These calculated values have been blurred a little, so none is exact

At the approximate HSE06 hybrid DFT level, La on Hf's site next to W on Hf's site in HfZrO4 (space group Pc) (an ordered alloy) shows a binding energy of the complex for (La_Hf-W_Hf)^2- formed from La_Hf^- + W_Hf^- (positive means attraction) of -0.05 eV.

According to approximate HSE06 hybrid DFT, the (V_O + Mg_Ga) complex in beta-Ga2O3 (space group C2/m) has a binding energy of the complex for neutral defects (positive means attraction) of 1.75 eV.